Learned estimates of DFT results for possibly hypothetical materials (not calculations):

| Formula | Symmetry | System | Functional | Remark | Transition level above valence band (+1/0) [eV] |
|---|---|---|---|---|---|
| Ca2AuSb | Fm-3m | Se on Sb's site | ML-r2SCAN+rVV10 with HSE06 band edges | further charges may be stable | 0.3 |
| Bi7Ta3O18 | P1 | S on O's site | ML-r2SCAN with HSE06 band edges | further charges may be stable | 1.1 |
| CsC3O4N3 | C2/m | Cl-for-O substitution (Cl_O) | ML-hybrid DFT (HSE06) | further charges may be stable | 0.5 |
| Be4TeS3 | Pmm2 | Al on Be's site | ML-hybrid DFT (HSE06) | further charges may be stable | 2.6 |
| Hf2MoO7 | P21 | O vacancy | ML-r2SCAN with HSE06 band edges | further charges may be stable | 3.5 |
| ordered GaAs0.25P0.75 | P-43m | Si-for-Ga substitution (Si_Ga) | ML-hybrid DFT (HSE06) | further charges may be stable | 2.0 |
| Li4P2S6 | P-3m1 | N-for-S substitution (N_S) | ML-hybrid DFT (HSE06) | further charges may be stable | 0.4 |
| Ba2GdTaO6 | Fm-3m | Cl-for-O substitution (Cl_O) | ML-r2SCAN with HSE06 band edges | further charges may be stable | 4.7 |
| BaCdZnF6 | P-31c | K-for-Ba substitution (K_Ba) | ML-r2SCAN with HSE06 band edges | further charges may be stable | 0.8 |
| Bi4Zr3O12 | I-43d | C-for-O substitution (C_O) | ML-hybrid DFT (HSE06) | further charges may be stable | 2.5 |
| MoSi2 | P6222 | H interstitial (H_i) | ML-hybrid DFT (HSE06) | further charges may be stable | 0.5 |
| Zn3(AsO4)2 | P21/c | As on the O site (As_O) | ML-hybrid DFT (HSE06) | further charges may be stable | 2.9 |
| InP | F-43m | vanadium-for-In substitution | ML-r2SCAN+rVV10 with HSE06 band edges | further charges may be stable | 0.1 |
| LuTaO4 | C2/c | Nd-for-Ta substitution (Nd_Ta) | ML-r2SCAN with HSE06 band edges | further charges may be stable; 4f levels left out | 0.9 |
| AlV3O9 | C2/c | Mo-for-vanadium substitution (Mo_V) | ML-r2SCAN with HSE06 band edges | further charges may be stable | 3.1 |
| ScNbO4 | Pnc2 | H interstitial (H_i) | ML-hybrid DFT (HSE06) | further charges may be stable | 4.2 |
| K3VO3Se | P21/m | Se on the O site (Se_O) | ML-r2SCAN with HSE06 band edges | further charges may be stable | 0.6 |
| Sr2PtSe4 | Ama2 | Se vacancy (V_Se) | ML-hybrid DFT (HSE06) | further charges may be stable | 0.6 |
| CaYLiSe2S | Cmcm | Se vacancy | ML-r2SCAN+rVV10 with HSE06 band edges | further charges may be stable | 2.3 |
| ordered Mg0.125Zn0.875O | P3m1 | H interstitial (H_i) | ML-r2SCAN with HSE06 band edges | further charges may be stable | 2.8 |
| ZrO2 | Pbca | vanadium-for-Zr substitution | ML-hybrid DFT (HSE06) | further charges may be stable | 1.8 |
| Pb4ZrTi3O12 | I4mm | O vacancy (V_O) | ML-DD-RSH-CAM | further charges may be stable | 3.5 |
| ordered In0.2Al0.8Sb | Imm2 | Ir-for-Al substitution (Ir_Al) | ML-hybrid DFT (HSE06) | further charges may be stable | 0.3 |
| CaCN2 | R-3m | O-for-N substitution (O_N) | ML-hybrid DFT (HSE06) | further charges may be stable | 3.1 |
| GaCu2Bi2RhO7 | R-3m | O vacancy | ML-r2SCAN with HSE06 band edges | further charges may be stable | 0.9 |
| CuSn2AsSe2 | P21 | Se on the As site (Se_As) | ML-r2SCAN with HSE06 band edges | further charges may be stable | 0.7 |
| Rb2Se3 | Pnma | F on Se's site | ML-r2SCAN+rVV10 with HSE06 band edges | further charges may be stable | 0.5 |
| Ba2GeO4 | P21/c | Nd-for-Ba substitution (Nd_Ba) | ML-DD-RSH-CAM | further charges may be stable; 4f levels left out | 6.4 |
| BeTiN2 | I-42d | interstitial N | ML-hybrid DFT (HSE06) | further charges may be stable | 1.4 |
| InSSe3 | P-31m | F on Se's site | ML-hybrid DFT (HSE06) | further charges may be stable | 0.8 |
| BaP3 | C2/m | C-for-P substitution (C_P) | ML-r2SCAN+rVV10 with HSE06 band edges | further charges may be stable | 0.2 |
| MgBa(CO3)2 | Pmc21 | O vacancy (V_O) | ML-hybrid DFT (HSE06) | further charges may be stable | 2.6 |